Please note that all values here are machine-learned estimates of the indicated method's results, not actual calculations or measurements. Some random noise has been added.

Within the ML-HSE06 hybrid DFT approximation, the pairing energy (neutral defects, positive = bound) for a nearest-neighbor Sᵢ–Ag(Si) pair in zinc-blende SiGe (F4̄3m, modeled as an ordered alloy) takes the value 1.0 eV.
Within the ML-HSE06 hybrid DFT approximation, the association energy for neutral pair from neutral constituents (positive = bound) for a defect pair of a substitutional Sn impurity and a substitutional Ag impurity in diamond cubic silicon takes the value 0.3 eV.
In this work, the total neutral-cluster binding energy for the In3GaV complex in diamond-cubic germanium (Fd$\bar{3}$m, cubic) at the ML-HSE06 hybrid DFT level is about 3.6 eV.
Modelling a Mn_Si-Al_i pair in zinc-blende Si0.5Ge0.5 (F-43m, #216, chemically ordered alloy) with ML-HSE06 hybrid DFT, one finds that the association energy (neutral pair from neutral constituents, energy released on pairing) is 2.51 eV.
With exchange and correlation described by ML-HSE06 hybrid DFT, the E_bind for neutral pair from neutral constituents (energy cost of separating the pair) for Cu on Si's site next to Ni on Si's site in zinc-blende SiGe (F-43m, an ordered alloy) is 0.4 eV.
Applied to interstitial lithium added to a vacancy with two Ga on neighbouring lattice sites in α-germanium, ML-HSE06 hybrid DFT gives the attachment energy (one extra neutral interstitial joining a neutral cluster, positive if bound) as 1.3 eV.
ML-HSE06 hybrid DFT | the zirconium interstitial added to the vacancy-dopant cluster Sn4V in diamond-cubic Ge | sequential binding energy (energy with which the preformed neutral cluster holds one further neutral interstitial) | about 1.8 eV
For the binding energy (positive if they attract) (between neutral defects) for a complex of Ru at the Ge position and the Zr interstitial in zinc-blende Si0.5Ge0.5 (ordered arrangement of the alloy atoms), the ML-HSE06 hybrid DFT value is 1.88 eV.
Question: For hafnium at an interstitial site attached to a dopant-vacancy complex of composition CV in diamond cubic Si (Fd-3m), what is the sequential binding energy (energy with which the preformed neutral cluster holds one further neutral interstitial) in ML-HSE06 hybrid DFT? Answer: 4.8 eV.
ML-HSE06 hybrid DFT binding energy (positive if they attract) (between neutral defects) for N on Si's site next to interstitial Ru in diamond cubic Si (Fd-3m): 1.9 eV.
What does ML-HSE06 hybrid DFT give for the incremental interstitial binding energy of a monovacancy with three Se substituted in its first shell in silicon after capturing one vanadium atom in an interstitial position (remark: all defects neutral)? about 0.69 eV.
